Calculated results with some random noise added

crystal	space group	system	theory	remark	result
rock-salt MgO	-	Ga occupying one Mg site adjacent to an extra H atom between lattice sites	approximate HSE06	-	E(+2/0) − E_VBM 4.28 eV
diamond (C)	-	S at a site normally held by C adjacent to the Sn_C substitutional defect	approximate HSE06	S_C–Sn_C(0) has rearranged away from the named sites; the host may rearrange around S_C–Sn_C(0); S_C–Sn_C(0) may not be converged	+1/0 charge-state transition energy above the VBM 3.12 eV
monoclinic Ga2O3	-	Zn_Ga substitutional defect and In at a site normally held by Ga side by side	approximate HSE06	-	ε(+1/0) referenced to the valence band edge 0.45 eV
4H-SiC	-	Mg-on-Si substitution and Sc occupying one Si site on neighbouring sites	approximate HSE06	-	-2/-3 level relative to the VBM 1.93 eV
zinc-blende ZnSe	-	interstitial H	approximate HSE06	-	transition level above valence band (+1/-1) 1.85 eV
α-Al2O3	-	N on O's site next to N on O's site	approximate HSE06	-	transition level above valence band (-1/-2) 4.21 eV
rutile GeO2	P42/mnm	F on O's site next to interstitial H	approximate HSE06	at or just beyond a band edge in HSE06	transition level above valence band (+2/0) 3.91 eV
HfO2	Pca21	Al_Hf-Ta_Hf pair	approximate HSE06	some electrons of Al_Hf–Ta_Hf(-4) may be the host's own; Al_Hf–Ta_Hf(-4) may not be converged; some electrons of Al_Hf–Ta_Hf(-5) may be the host's own; Al_Hf–Ta_Hf(-5) may not be converged	(-4/-5) level measured from the valence band maximum 5.65 eV
zircon-type HfSiO4	-	B on Si's site next to P on Si's site	approximate HSE06	-	+1/0 level, VBM-referenced 1.1 eV
zinc-blende BAs	-	interstitial H atom adjacent to Si substituting for As	approximate HSE06	-	thermodynamic 0/-2 level above the valence band 1.94 eV
monoclinic ZrO2	P21/c	interstitial H paired with a single F atom replacing O at nearest-neighbour distance	approximate HSE06	at or just beyond a band edge in HSE06	ε(0/-2) − E_V 4.55 eV
InGaZnO4	P2/m	W on In's site, an ordered alloy	approximate HSE06	W_In(+3) may not be converged	position of the +3/+2 level above the VBM 1.91 eV